Surrogate-model predictions for real and hypothetical materials (not calculations).

| compound | functional | remark | work of separation [J/m²] |
|---|---|---|---|
| film of TiN(001) on α-silicon nitride-type Si3N4(10−10) | ML-r2SCAN+rVV10 | this method failed a lab check | 2.00 |
| Ir(001) on Li3PO4(110) (lithiophosphate structure) | ML-r2SCAN+rVV10 | this method failed a lab check | 0.75 |
| Ag(111) on Si-ended CoSi(111) (FeSi structure) | ML-r2SCAN+rVV10 | this method failed a lab check | 2.30 |
| film of V(110) on CaZrO3(001) | ML-r2SCAN+rVV10 | this method failed a lab check | 2.51 |